Estimates from a network trained on simulations for possibly hypothetical materials.

bilayer PbSb<sub>2</sub>S<sub>4</sub>
functional: ML-r²SCAN+rVV10
remark: this method failed a lab check
separation energy per unit area: 0.290 J/m²